Learned estimates of DFT results.

## ScZrSb [I4/mmm]
ML-r2SCAN+rVV10 results
bare plasma frequency ω_pl: 3.4 eV

## Ag2BeSiS4 [I-4, #82], Si on the S site (SiS)
ML-DFT-HSE06 results
remark: further charges may be stable
trap level E_t − E_v (+/0): 0.9 eV

## Ir (100) (Fm-3m) on top of Fe (100) (Fd-3m)
ML-r2SCAN+rVV10 with HSE06 band edges results
remark: this method failed a lab check
n-type barrier height: 1.2 eV

## Fe2Ge [Pnma], (001) surface
ML-DFT-r2SCAN results
vacuum work function: 4.5 eV

## Si0.94Ti0.06O0.528N0.981 glass
ML-DFT-r2SCAN results
remark: a learned potential made the glass
total dielectric constant (electronic + ionic): 8

## AgAsSeO6 [Cm]
ML-r2SCAN+rVV10 results
κ_L (avg., isotopically pure, 300 K, r2SCAN-BTE): 4 W m⁻¹ K⁻¹

## interface of β-Al1.25In0.5Ga0.25O3 with β-Ga2O3 grown on β-Al0.5Ga1.5O3(001)
an ML model of a dielectric-dependent hybrid with spin–orbit coupling results
remark: this method failed a lab check
conduction band offset ΔE_c (positive if lower in β-Al1.25In0.5Ga0.25O3): -0.4 eV

## Ba44W26Se30 glass (at.%)
ML-r2SCAN+rVV10 results
remark: a learned potential made the glass
mass density: 6.3 g/cm³